# Output of a DFT surrogate (not calculations)

ML-r2SCAN meta-GGA run on crystalline PdTiC₂ on an a-ZrO₂ substrate, interfacial oxygen 4.5 nm⁻² (remark: a learned potential made the glass) finished: rigid work of separation = 3.68 J/m^2
ML-r2SCAN meta-GGA run on Fe₃Ta on an a-HfO₂ substrate (remark: a learned potential made the glass; this method failed a lab check) finished: effective work function = 3.95 eV
ML-r2SCAN meta-GGA run on Cs₂Ag₂PdTe₃ [P2₁/m, monoclinic] finished: ω_p = 1.94 eV
ML-r2SCAN+rVV10 run on a-Ga₀.₅₁Ta₀.₂₇Hf₀.₂₂O₁.₈₈ (remark: a learned potential made the glass) finished: mass density ρ_m = 6.96 g/cm^3
an ML model of the bands' velocities (r2SCAN, with PBEsol's spin-orbit correction) run on LaGa₂IrRh [P4mm, tetragonal] finished: unscreened plasma frequency ω_p from the r²SCAN functional = 4.18 eV
ML-r2SCAN with HSE06 band edges run on BaCa₂F₆ [I4/mmm, tetragonal], vacancy on the fluorine sublattice (VF), at the chemical potential limit most favorable to the defect (remark: further charges may be stable) finished: defect formation energy E^f for a mid-gap Fermi level = -2.05 eV
ML-r2SCAN meta-GGA run on Sr₈Zr₁₀V₃WO₃₆ [C2, monoclinic] (remark: without LO-TO splitting) finished: highest optical phonon frequency at Γ = 812 1/cm
ML-r2SCAN meta-GGA run on Sc2RhGe3 [Fmmm] finished: ω_p = 2.67 eV
ML-r2SCAN meta-GGA run on ScPd₆Sn [P4/mmm, tetragonal] finished: E_f = -0.69 eV per atom
ML-r2SCAN meta-GGA run on SrMg2Ga [Cmcm] finished: E_f = -0.27 eV per atom
ML-HSE06 + spin-orbit coupling run on interface of In₀.₁₂₅Al₀.₆₈₇₅Ga₀.₁₈₇₅N with Zn₀.₈₇₅Mg₀.₁₂₅O, (0001) orientation, at the in-plane lattice constant of Mg₀.₂₅Zn₀.₇₅O (remark: this method failed a lab check) finished: valence-band offset (first layer minus the second layer) = -0.25 eV
ML-GGA-PBEsol run on La₄Rh₃ [P-31m, trigonal] finished: compression modulus = 61 GPa
ML-r2SCAN meta-GGA run on Ba₂MnRe₃Si₃Ge [Cmc2₁, orthorhombic] finished: estimated energy gap = 0.00 eV
ML-DD-RSH-CAM run on HgZn3Se4 [Pmn21], Ru on Hg's site (remark: further charges may be stable) finished: acceptor ionization energy (0/-1) = 2.38 eV
ML-r2SCAN+rVV10 run on P6₃/mmc Re(10-10) deposited on Pm-3m MgAu(100) (remark: this method failed a lab check) finished: work of separation per unit area = 3.21 J/m^2
ML-HSE06 hybrid DFT run on Hf₂RhIrAs₂ [Pm, monoclinic], germanium substituting for arsenic (GeAs) (remark: further charges may be stable) finished: acceptor ionization energy (0/-1) = 0.01 eV
ML-r2SCAN+rVV10 run on a-Al₀.₆₆La₀.₃₄OxNy (N/(N+O) = 0.14) (remark: a learned potential made the glass) finished: energy of formation ΔE_f = -3.11 eV per atom
ML-r2SCAN meta-GGA run on NiZr₃Te₆ [P-31c, trigonal], neutral vacancy on the tellurium sublattice (VTe), in the tellurium-rich limit finished: defect formation energy = 2.78 eV
ML-HSE06 + spin-orbit coupling run on interface of Ga₀.₃₁₂₅In₀.₆₈₇₅P with ZnSe₀.₈₇₅S₀.₁₂₅, (110) orientation, at the in-plane lattice constant of GaAs (remark: this method failed a lab check) finished: conduction-band offset (second layer minus the first layer) = 0.07 eV
ML-r2SCAN+rVV10 with HSE06 band edges run on P63/mmc Ru(0001) on R-3m CsICl2(01-12) (remark: this method failed a lab check) finished: Schottky barrier Φ_n = 2.01 eV
ML-r2SCAN meta-GGA run on Cs₂PbCd₂Te₄ [C2/m, monoclinic], Te–Pb antisite pair, charge: 0 finished: antisite pair formation energy (nearby sites) = 2.52 eV
ML-r2SCAN+rVV10 with HSE06 band edges run on ZrSiS–1L-MoSe₂ interface (remark: this method failed a lab check) finished: Schottky barrier Φ_n = 1.06 eV
ML-r2SCAN meta-GGA run on Co4NiPt4 [I4/mmm], (211) surface finished: vacuum work function = 4.79 eV
ML-r2SCAN+rVV10 with HSE06 band edges run on film of Cmcm CsCuO(100) on F-43m BeTe(111)B finished: valence-band offset (film minus the substrate) = 0.05 eV
ML-r2SCAN+rVV10 run on NbSiTe₄OsRu [R-3m, rhombohedral], (0001) face finished: vacuum work function = 4.72 eV
ML-r2SCAN+rVV10 run on HfNiAu [I4mm, tetragonal], neutral vacancy on the gold sublattice (VAu), in the gold-rich limit finished: defect formation energy = 1.93 eV
ML-r2SCAN meta-GGA run on K3InRu2O9 [P21] finished: compression modulus = 45.4 GPa
ML-r2SCAN+D3 run on amorphous As59Sb7S34 (remark: a learned potential made the glass) finished: per-atom formation energy = 0.02 eV per atom
ML-r2SCAN meta-GGA run on Al12Ir3W [P3] finished: compression modulus = 149 GPa
ML-r2SCAN+rVV10 with HSE06 band edges run on I41/amd MoB(001) on P-4m2 AlInAs2(100) [zincblende (110)] (remark: this method failed a lab check) finished: Schottky barrier Φ_n = 0.33 eV
ML-r2SCAN meta-GGA run on Ti₆Ge₂N₉ [P-3m1, trigonal], neutral vacancy on the nitrogen sublattice (VN), in the nitrogen-rich limit finished: defect formation energy = 1.76 eV
ML-HSE06 hybrid DFT run on magnesium ditantalate (MgTa₂O₆) [Pbcn, orthorhombic], hydrogen at an interstitial site (Hᵢ) (remark: further charges may be stable) finished: (+1/0) charge transition level above the VBM = 4.61 eV